Machine-learning estimates for materials that may not exist

crystal & space group & case & functional & remark & result \\
\hline
Ta$_3$Sb/ZnO(10$\bar{1}$0) interface & - & - & ML-r2SCAN & - & specific interfacial energy -0.4 J m-2 \\
Ag3 Au2 Sb2 Sn1 & Pmmm & (001) surface plane & ML-r2SCAN+rVV10 & - & surface energy per unit area 0.7 J m-2 \\
Co3 Fe1 Sn4 & P$\bar{6}$2m & - & ML-r2SCAN & - & K$_0$ 106 GPa \\
fcc Pd(100) deposited on orthorhombic OsP$_2$(101), fit 2 & - & - & ML-r2SCAN+rVV10 with HSE06 band edges & this method failed a lab check & electron Schottky barrier 0.8 eV \\
monolayer MoSSe (S side down) on ZrSiS & - & - & ML-r2SCAN+rVV10 with HSE06 band edges & this method failed a lab check & electron Schottky barrier 0.6 eV \\
GaN & P63mc & Si on Ga's site & an ML model of the study of a defect (r2SCAN, against HSE06's band edges, with one trapped carrier's self-interaction removed) & further charges may be stable & defect formation energy for a midgap Fermi level, minimized over the allowed atomic chemical potentials -0.6 eV \\
Cd1 S3 Zn2 & R3m & - & ML-r2SCAN+rVV10 & - & shear modulus G 26 GPa \\
Co5 Mn4 Sb4 & I4/m & - & ML-r2SCAN & - & shear modulus G 42 GPa \\
Ge5 Si1 & Pbam & Zn at the Si position, in the growth that favours it most & ML-r2SCAN with HSE06 band edges & further charges may be stable & energy of defect formation with the Fermi level at the gap centre 0.6 eV \\
ordered SrZr$_{0.5}$Ti$_{0.5}$O$_3$ & Fm$\bar{3}$m & (100) surface plane, from the bulk band edges & ML-r2SCAN & - & E$_{vac}$ − E$_{VBM}$ 5.1 eV \\
Cu3WO5(SO4) & Pnma & - & ML-HSE06 & - & predicted bandgap energy 3.7 eV \\
F6 In1 Ru1 & C2/m & - & ML-r2SCAN+rVV10 & - & hole mass 18 m_0 \\
Ge3 Na5 & P6$_3$/mcm & diffusion of interstitial Na, path: the easiest & ML-r2SCAN on a learned potential's paths & - & migration barrier 0.1 eV \\
Mg1 Si1 & Immm & (001) surface plane & ML-r2SCAN & - & energy of fluorine adsorption with the regularized-restored SCAN (r²SCAN) functional -1.9 eV \\
glassy Si$_{43}$N$_{29}$H$_{28}$ (density 2.261 g/cm³) & - & - & ML-r2SCAN+rVV10 & a learned potential made the glass & modulus of elasticity 106 GPa \\
BaAcAlS4 & P21/m & - & ML-r2SCAN+rVV10 & - & effective mass of electrons 0.6 m_0 \\